Machine-learning estimates, not calculations

ZrSiO4 (I41/amd), interstitial N diffusion, zircon-type, charge +1
functional: ML-predicted r2SCAN
energy barrier for diffusion (excluding formation): 1.76 eV

Sc2O3, interstitial Mo atoms in the +3 charge state, bixbyite
functional: ML-HSE06
energy barrier for diffusion (excluding formation): 2.27 eV

SnO2, Fe interstitial [+2], rutile
functional: ML-HSE06
migration barrier: 0.55 eV

3C-SiC, Re atom at an interstitial site in charge state 0
functional: surrogate r2SCAN
long-range migration barrier: 1.83 eV

BAs, mobile interstitial Nb with charge -1, zinc-blende
functional: ML-predicted HSE06
rate-limiting migration barrier: 2.72 eV

θ-Al2O3, Nb interstitial carrying total charge +1
functional: surrogate r2SCAN
migration barrier: 0.78 eV

GaAs, interstitial P atoms [0], zinc-blende
functional: estimated HSE06
activation energy for migration: 0.74 eV

Ni (Fm-3m), Li_Ni–V_Ni pair, fcc
functional: surrogate r2SCAN
kinetic barrier to long-range diffusion: 1.1 eV

TiO2 (I41/amd), Ru interstitial in the +3 charge state, anatase
functional: ML-predicted HSE06
hopping barrier for long-range diffusion: 1.45 eV

bcc Mo, Mo-site Fe with an adjacent Mo vacancy
functional: estimated r2SCAN
diffusion barrier: 1.42 eV

orthorhombic Si2N2O, vanadium diffusing interstitially, charge state 0
functional: ML-estimated HSE
migration barrier: 0.75 eV

ZnTe, interstitially diffusing S in charge state 0, zinc-blende
functional: estimated r2SCAN
migration barrier: 0.58 eV

wurtzite BeO, As_O-V_O pair in charge state -1
functional: surrogate HSE06
migration energy: 4.98 eV

ZrO2, diffusing Te interstitials carrying total charge +4, monoclinic
functional: surrogate HSE06
energy barrier for diffusion (excluding formation): 2.53 eV

GaP (F-43m), interstitial Br diffusion, zinc-blende, charge -1
functional: surrogate r2SCAN
migration enthalpy: 0.92 eV

In2O3, Al(i)^+1, bixbyite
functional: surrogate r2SCAN
migration enthalpy: 1.48 eV